{"formula": "Mg6Sc2Ta", "sg": "P6/mmm", "xc": "ML-r2SCAN", "average acoustic velocity [km/s]": 3.65}
{"formula": "Ti3ZnIr2MgAl2", "sg": "Amm2", "xc": "ML-r2SCAN", "average acoustic velocity [km/s]": 3.48}
{"formula": "Pt4MgIn5", "sg": "P4/mmm", "xc": "ML-r2SCAN", "average acoustic velocity [km/s]": 1.55}
{"formula": "Br2CoGa4H12O6Te2", "sg": "P21/c", "xc": "ML-r2SCAN+rVV10", "average acoustic velocity [km/s]": 1.96}
{"formula": "Lu14O3Sc2Te21", "sg": "R-3m", "xc": "ML-r2SCAN", "average acoustic velocity [km/s]": 2.09}
{"formula": "IrLa2Zn3", "sg": "Cm", "xc": "ML-r2SCAN", "average acoustic velocity [km/s]": 1.57}
{"formula": "Sr2Ag2NiO2Se2", "sg": "I4/mmm", "xc": "ML-r2SCAN", "average acoustic velocity [km/s]": 2.75}
{"formula": "CaGa4Ni2Rh", "sg": "R-3m", "xc": "ML-r2SCAN", "average acoustic velocity [km/s]": 2.90}
{"formula": "AlSr2Zn7", "sg": "P-4m2", "xc": "ML-r2SCAN", "average acoustic velocity [km/s]": 2.48}
{"formula": "Er3Ge4Ir4", "sg": "Immm", "xc": "ML-r2SCAN", "average acoustic velocity [km/s]": 2.64}
{"formula": "C2CrMo", "sg": "P-6m2", "xc": "ML-r2SCAN", "average acoustic velocity [km/s]": 6.16}
{"formula": "La2Fe2Rh3B4", "sg": "Fmmm", "xc": "ML-r2SCAN", "average acoustic velocity [km/s]": 3.63}